These calculated values have been blurred a little, so none is exact

* β-Si3N4, nearest-neighbor pair of substitutional C on the Si sublattice and C at a Si site: approximate HSE06 (remark: C_Si–C_Si(-4) may not be converged) transition level above valence band (-2/-4) 4.47 eV
* baddeleyite-type HfO2, La-on-Hf substitution adjacent to substitutional N on the O site: approximate HSE06 (remark: La_Hf–N_O(+2) has rearranged away from the named sites; the host may rearrange around La_Hf–N_O(+2); La_Hf–N_O(+1) has rearranged away from the named sites; the host may rearrange around La_Hf–N_O(+1)) (+2/+1) level measured from the valence band maximum 1.08 eV
* anatase TiO2, first-neighbour pair formed by one Y atom in place of a host Ti atom and substitutional Nb on the Ti site: approximate HSE06 (remark: the host may rearrange around Nb_Ti–Y_Ti(+2)) (+2/+1) level measured from the valence band maximum 0.85 eV
* α-quartz SiO2, N_O-Cu_i complex: approximate HSE06 energy of the +1/0 transition above the valence band top 2.47 eV